Estimated by a model fitted to DFT

formula; method; remark; work of separation W_sep [J/m²]
rhombohedral PdCoO2(0001)/cubic NdZn(100) stack; ML-estimated r2SCAN+rVV10; -; 4.99
cubic LiBr(100)/tetragonal HgCdTe2(100) [zincblende (110)] stack; ML-estimated r2SCAN+rVV10; -; 0.19
tetragonal BaNb4O6(100)/tetragonal BaNb7O9(001) stack; ML-estimated r2SCAN+rVV10; -; 3.22
trigonal HfTe2(0001)/orthorhombic Pt3Ge2(100) stack; ML-estimated r2SCAN+rVV10; -; 1.17
cubic NbN(100)/cubic HoS(100) stack; ML-estimated r2SCAN+rVV10; -; 1.41
orthorhombic NiB(110)/monoclinic Ba3As14(010) stack; ML-estimated r2SCAN+rVV10; this method failed a lab check: work of separation; 1.31
ReO3(110) (rhenium trioxide structure)–Sb(0001) interface; ML-estimated r2SCAN+rVV10; this method has passed no lab check, and failed one on pairs that react; 0.33
cubic MgSe(100)/cubic KNiF3(100) stack; ML-estimated r2SCAN+rVV10; -; 0.75
cubic MgCu2(111)/orthorhombic TiSi(001) stack; ML-estimated r2SCAN+rVV10; -; 2.86
CuPd(110) on Si2N2O(010) (sinoite structure); ML-estimated r2SCAN+rVV10; this method failed its lab check; 2.04
hexagonal Ru(0001)/cubic LaBi(100) stack; ML-estimated r2SCAN+rVV10; -; 2.35
Cd(0001) on MoSi2(101) (molybdenum disilicide structure); ML-estimated r2SCAN+rVV10; this method has passed no lab check, and failed one on pairs that react; 1.5
cubic MgCu2(100)/tetragonal Sr4P2O(001) stack; ML-estimated r2SCAN+rVV10; this method failed a lab check: work of separation; 2.02
cubic YIr2(100)/trigonal CaI2(0001) stack; ML-estimated r2SCAN+rVV10; this method failed a lab check: work of separation; 0.55
MoC(10−11) (tungsten carbide structure)–TiAl(101) interface; ML-estimated r2SCAN+rVV10; this method has passed no lab check, and failed one on pairs that react; 3.77
cubic V(110)/cubic SrMg(111) stack; ML-estimated r2SCAN+rVV10; -; 2.28
cubic ZnSe2(100)/cubic CaS(100) stack; ML-estimated r2SCAN+rVV10; -; 0.37
Fm-3m Ba2MgWO6(111) on Fd-3m Mg2GeO4(111); ML-estimated r2SCAN+rVV10; -; 2.97
tetragonal FePd(101)/tetragonal CuAl2(110) stack; ML-estimated r2SCAN+rVV10; -; 3.65
orthorhombic ZrGe2(021)/cubic Co(100) stack; ML-estimated r2SCAN+rVV10; -; 3.03
cubic Li(110)/TiSi2(021) [Cmcm] stack; ML-estimated r2SCAN+rVV10; -; 2.18
orthorhombic Ag2BaSnS4(010)/rhombohedral TlSbTe2(01-12) stack; ML-estimated r2SCAN+rVV10; -; 0.48
R32 Ni3S2(21-31) on Pm-3m YAg(110); ML-estimated r2SCAN+rVV10; -; 2.44
cubic Ni3Si(111)/cubic BaF2(110) stack; ML-estimated r2SCAN+rVV10; this method failed a lab check: work of separation; 0.47